Estimates, from a fitted model

ML-estimated linear coefficient of thermal expansion [10⁻⁶/K]
YbO0.85S0.15 is 15.5
BrRh (#221) is 18.8
Cu0.8Ni0.2 is 15.2
Al0.96Zn0.04 is 21.0
FeN6C4 is 12.1
Pb3V5 is 13.0
Co0.97Zn0.03O is 12.6
SnCe3C (#221) is 9.4
PdAl4C4 is 6.7
W3Gd2Dy4Sr6O24 is 8.6
AsFeTe is 10.8
Zr1.16Mg0.84 is 11.8
Al2.01SiO4.43F1.85H0.15 is 7.6
Cl4Br2O5 (#14) is 38.9
Zn3AsP is 13.0
ErSr4B3O10 is 9.7
Ni1.9Pd0.1Si is 13.6
Cr2MnSe4 is 8.4
W3Si is 5.6
AlAs13 is 12.7
W4Rh4TiO20 is 6.4
KSb3Se3I4 is 28.7
AgSn2As3O12 is 4.9
cesium pertechnetate (CsTcO4) is 43.4
RbKS is 30.6
Er2Sr3B4S12 is 12.6
Dy0.01Nd0.99 is 13.2
WKO4 (#166) is 28.9
nickel metaphosphate (NiP2O6) is 10.6
Dy0.2Gd0.8 (P63/mmc) is 11.2
Sr3H7CO7 is 20.2
YAl9Ru2 is 11.7